Estimates for ideal, clean interfaces

| formula | method | remark | work of separation W_sep [J/m²] |
|---|---|---|---|
| fcc Cu(110)/hexagonal BN(0001) junction | ML-predicted r2SCAN+rVV10 | this method failed a lab check: work of separation | 0.47 |
| P-3m1 Ta2C(0001) on C2/m Nb6C5(110) | ML-predicted r2SCAN+rVV10 | - | 4.4 |
| orthorhombic NiSi(001)/trigonal CaMg2Sb2(10-11) junction | ML-predicted r2SCAN+rVV10 | this method failed a lab check: work of separation | 1.16 |
| tetragonal TaAs(001)/orthorhombic SrSi6N8(100) junction | ML-predicted r2SCAN+rVV10 | this method failed a lab check: work of separation | 3.68 |
| orthorhombic V3B4(110)/α-MoB(001) junction | ML-predicted r2SCAN+rVV10 | - | 4.98 |
| hexagonal MoN(11-20)/trigonal Sb2Te(0001) junction | ML-predicted r2SCAN+rVV10 | - | 1.36 |
| V(110) on Si2N2O(010) (sinoite structure) | ML-predicted r2SCAN+rVV10 | this method failed its lab check | 3.14 |
| hexagonal Tc(10-10)/A15 Cr3Si(111) junction | ML-predicted r2SCAN+rVV10 | - | 5.41 |
| hexagonal MoSe2(0001)/cubic BaS(100) junction | ML-predicted r2SCAN+rVV10 | - | 0.35 |
| tetragonal MnPd(001)/rhombohedral NaHoS2(10-14) junction | ML-predicted r2SCAN+rVV10 | this method failed a lab check: work of separation | 1.94 |
| hexagonal Mo2GaC(0001)/tetragonal WSi2(110) junction | ML-predicted r2SCAN+rVV10 | - | 5.15 |
| orthorhombic Co2Si(100)/cubic BeSe(100) junction | ML-predicted r2SCAN+rVV10 | this method failed a lab check: work of separation | 2.24 |